Machine-learning estimates, not calculations

We ran ML-predicted r²SCAN+rVV10 on Pm-3m CoAl(110) on Pbcn CaB2O4(001) (remark: this method failed a lab check: work of separation) and found that its work of separation is 0.56 J/m².
When hexagonal Nb₂AlC(0001) on a cubic GaAs(111)A substrate is calculated with ML-predicted r²SCAN+rVV10 (remark: this method failed a lab check: work of separation), the work of separation is 2.89 J/m².
We ran ML-predicted r²SCAN+rVV10 on cubic TbHg(100) on a bcc Na(110) substrate and found that its work of separation is 0.93 J/m².
We ran ML-predicted r²SCAN+rVV10 on bcc Ra(110) on a cubic Co₂MnGa(110) substrate and found that its work of separation is 1.82 J/m².
When Fd-3m La2Sn2O7(100) on I41/amd TiO2(112) is calculated with ML-predicted r²SCAN+rVV10, the work of separation is 1.46 J/m².
When Sr(001) on TiSi-ended Ti5Si3(10−11) (Mn5Si3 structure) is calculated with ML-predicted r²SCAN+rVV10 (remark: this method has passed no lab check, and failed one on pairs that react), the work of separation is 1.75 J/m².
When Pbcn V2C(110) on Fm-3m RbBr(100) is calculated with ML-predicted r²SCAN+rVV10 (remark: this method failed a lab check: work of separation), the work of separation is 0.69 J/m².
When I4/mcm Mo2B(101) on Pnma Ni2Si(101) is calculated with ML-predicted r²SCAN+rVV10, the work of separation is 4.71 J/m².
We ran ML-predicted r²SCAN+rVV10 on P63/mmc Zr(10-10) on R-3m RbLuSe2(10-14) (remark: this method failed a lab check: work of separation) and found that its work of separation is 1.15 J/m².
We ran ML-predicted r²SCAN+rVV10 on I4/mmm SrGa4(112) on Pm-3m LiTl(110) and found that its work of separation is 1.14 J/m².
When Fm-3m NbN(100) on I4/m Ta4N5(001) is calculated with ML-predicted r²SCAN+rVV10, the work of separation is 4.04 J/m².
When monoclinic TaSb₂(10-1) on a hexagonal Sc₂O₂S(0001) substrate is calculated with ML-predicted r²SCAN+rVV10 (remark: this method failed a lab check: work of separation), the work of separation is 0.25 J/m².
When P213 PdGa(111) on Pm-3n Mo3Si(111) is calculated with ML-predicted r²SCAN+rVV10, the work of separation is 4.19 J/m².
We ran ML-predicted r²SCAN+rVV10 on Sc(0001) deposited on LaGaO₃(120) (remark: this method failed a lab check: a work of adhesion's change between two substrates) and found that its work of separation is 3.06 J/m².
We ran ML-predicted r²SCAN+rVV10 on FeB-type ZrGe(110) on a fluorite-type HgF₂(100) substrate (remark: this method failed a lab check: work of separation) and found that its work of separation is 3.47 J/m².
When Rh(001) deposited on MoC(10−11) is calculated with ML-predicted r²SCAN+rVV10 (remark: this method has passed no lab check, and failed one on pairs that react), the work of separation is 5.21 J/m².
We ran ML-predicted r²SCAN+rVV10 on L12 ThRh₃(110) on a hexagonal Zr₅Si₃(10-10) substrate and found that its work of separation is 5.41 J/m².
When R3m GeTe(11-20) on Fdd2 Au2O3(010) is calculated with ML-predicted r²SCAN+rVV10, the work of separation is 1.75 J/m².
We ran ML-predicted r²SCAN+rVV10 on trigonal PtSe₂(0001) on a trigonal AlPO₄(0001) substrate (remark: this method failed a lab check: work of separation) and found that its work of separation is 0.32 J/m².
We ran ML-predicted r²SCAN+rVV10 on fcc Ni(100) on a monoclinic Pt₅Se₄(001) substrate and found that its work of separation is 2.44 J/m².
When Li(110) deposited on MgWO₄(010) is calculated with ML-predicted r²SCAN+rVV10 (remark: this method failed a lab check: a work of adhesion's change between two substrates), the work of separation is 1.24 J/m².
When body-centered tetragonal In(001) on a spinel ZnAl₂S₄(100) substrate is calculated with ML-predicted r²SCAN+rVV10 (remark: this method failed a lab check: work of separation), the work of separation is 0.34 J/m².
We ran ML-predicted r²SCAN+rVV10 on cubic Co₂MnSi(111) on a trigonal SiTe₂(0001) substrate and found that its work of separation is 2.88 J/m².
When δ-NbN(100) on a fcc Ag(110) substrate is calculated with ML-predicted r²SCAN+rVV10, the work of separation is 1.46 J/m².